PdIn2As2(0001) (P63/mmc) with a TiRe(111) (Pm-3m) overlayer by ML-r2SCAN+rVV10 with HSE06 band edges (remark: this method failed a lab check) -> electron Schottky barrier -0.02 eV
CaZrO3/BaSn0.5Zr0.5O3 heterostructure, pseudomorphic on La0.5Bi0.5ScO3(001) by an ML model of a dielectric-dependent hybrid + SOC (remark: this method failed a lab check) -> conduction band offset Ec(second layer) − Ec(first layer) 0.45 eV
(331) SrHfZr3GePb2O14 surface [F-43m] by ML-DFT (r2SCAN) -> E_vac − E_VBM 5.85 eV
Li on AlN(0001) by ML-DFT (r2SCAN) -> interfacial energy 1.26 J/m²
amorphous Si82P18 oxynitride with 25% N by ML-DFT (r2SCAN) (remark: a learned potential made the glass) -> static k value 4.86
zinc gallium aluminum indium oxide glass (Zn0.39Ga0.29Al0.22In0.1O1.305) by ML-DFT (r2SCAN) (remark: a learned potential made the glass) -> static k value 11.5
germanium magnesium titanium oxide glass (Ge0.53Mg0.38Ti0.09O1.62) by ML-hybrid DFT (HSE06) (remark: a learned potential made the glass) -> predicted bandgap with tail states 4.57 eV
interface between CuPd(110) and Al-terminated LiAlO2(101) by ML-r2SCAN+rVV10 (remark: this method failed a lab check) -> work of separation 1.41 J/m²
Rh(111) on TaN(110) (rock salt structure) by ML-r2SCAN+rVV10 (remark: this method failed a lab check) -> work of separation 4.85 J/m²
(103) CaAl2Ge2 surface [I4/mmm] by ML-DFT-PBEsol -> E_vac − EF 3.92 eV
interface between Au(111) and Ti-terminated Ti5Si3(10−11) by ML-r2SCAN+rVV10 (remark: this method failed a lab check) -> work of separation 3.35 J/m²
Zr16U21W3O40 [P1] by ML-DFT (r2SCAN) -> bulk modulus B0 167 GPa